Estimates, from a fitted model

# ML-estimated electron affinity [electron volts]
Sb₄Se₉S₆: 4.20
CH₆OGaCl₃: 2.20
HgBr₀.₈₅Cl₀.₁₅: 3.75
SnGeSe2: 4.01
CH₆NPtCl₃: 3.74
GaAl₂P₃: 4.06
Mg₃GaAs₃: 3.45
LaO₂: 0.89
EuAg2SnS4: 4.55
Ag3Sn2F11: 4.57
Cu₀.₆₈Cr₀.₃₈₄Ga₀.₂₅₆Ge₀.₃₅S₂: 4.20
Ba₃Al₂As₄: 2.29
As₄Na₇Ta: 1.90
SnIBr [Pnma]: 3.47
Ba₃Ti₂Fe₄Te₃S₈: 3.79
MgCaAl₂Si₂N₆: 0.57
SbF₅: 5.25
SnH6CNO3: 2.46
Zn0.44Ca0.56O: 2.24
Li₂ZrAl₂Ga₆Sb₁₀: 4.12
CaCu₂GeS₄: 3.20
GeBiTe3 [R-3]: 4.41
Te₀.₅₁Se₀.₄₉: 4.64
Te₀.₂Se₀.₈: 4.51